Surrogate-model predictions

a film of MoN(101̄1) (P6₃mc) on CaP(101̄0) (P6̄2m) was studied in ML-estimated r²SCAN+rVV10 (remark: this method failed a lab check: work of separation), where its work of separation equals 2.6 J/m².

a film of SiTe₂(0001) (P3̄m1) on Nb₃B₄(001) (Immm) was studied in ML-estimated r²SCAN+rVV10, where its work of separation equals 3 J/m².